Neural-network predictions for known or invented materials

When CdInSbTe (R3m, no. 160) is calculated with ML-r²SCAN+rVV10, the widest phonon gap is 5 cm-1.
We ran ML-r²SCAN with spin–orbit coupling on AuScGeS$_{3}$ (Cmcm, no. 63) and found that its r2SCAN gap with the coupling is 0.66 eV.